formula  symmetry  case  functional  remark  result
Cd(0001) deposited on B-terminated Mo2B(001) (CuAl2 type)  -  -  ML-r2SCAN+rVV10  this method failed a lab check  W_sep 1.8 J/m2
orthorhombic Sc2ErAcSe6(010) surface  Pmc21, orthorhombic  from the bulk band edges  ML-r2SCAN+rVV10  4f levels left out  valence band maximum below the vacuum level 5.8 eV
orthorhombic MoTa2Dy2SrN6(010) surface  C2221, orthorhombic  -  ML-r2SCAN  -  surface energy γ 1.9 J/m2
tetragonal BiSnBa4  I41/amd, tetragonal  -  ML-r2SCAN  -  incompressibility 22 GPa